La3In3MoW2Se10 (C2/c), Se vacancy / ML-r2SCAN+rVV10 with HSE06 band edges (remark: further charges may be stable) / (0/−1) thermodynamic transition level above the valence band edge: 0.74 eV